compound; symmetry; theory; result
SrFe2(As2O7)2; C2/c; ML-r2SCAN+U and HSE06; high-frequency dielectric constant ε_∞ 3.32
SnPbGe2Te4; Cm; ML-r2SCAN+rVV10; hole effective mass m_p* 0.148 m_0